Machine-learning estimates, not calculations

| compound | space group | case | functional | result |
|---|---|---|---|---|
| 4H-silicon carbide | P63mc | silver incorporated on the carbon sublattice adjacent to phosphorus incorporated on the carbon sublattice (AgC–PC) | ML-estimated DFT-HSE06 | binding energy (positive if they attract) (Ag_C(-2) + P_C(+1) → Ag_C–P_C(-1)) 0.8 eV |
| o-hafnium oxide | Pca21 | zirconium incorporated on the hafnium sublattice adjacent to a hydrogen interstitial (Zr_Hf–H_i) | ML-estimated DFT-HSE06 | binding energy (positive if they attract) (Zr_Hf(0) + H_i(-1) → Zr_Hf–H_i(-1)) 0.11 eV |
| bixbyite In2O3 | Ia-3 | O on In's site next to a vacancy of In | ML-predicted DFT-HSE06 | binding energy (positive if they attract) (O_In(+1) + v_In(+1) → O_In–v_In(+2)) 1.42 eV |
| alpha-quartz GeO2 | P3121 | P on Ge's site next to S on O's site | surrogate DFT-HSE06 | binding energy (positive if they attract) (P_Ge(-1) + S_O(0) → P_Ge–S_O(-1)) 1.05 eV |